Within ML-HSE06 on a learned potential's paths, diffusion of interstitial cadmium in Cd3SeS2 [Cmc2_1] (ion charge: 1, path: the easiest) is found to have a migration barrier of 0.50 eV.
Within ML-r2SCAN, a (001)-oriented Eu2O3 surface [P-42_1c] is found to have an ionization potential of 4.71 eV.
VCrCa [P2_13] was studied in ML-r2SCAN, where its resistivity at 300 K equals 68 μΩ cm.
Within ML-r²SCAN+rVV10, the interface between Al(001) and Pb-terminated PbTiO3(100) (remark: this method failed a lab check) is found to have a work of separation of 0.72 J/m².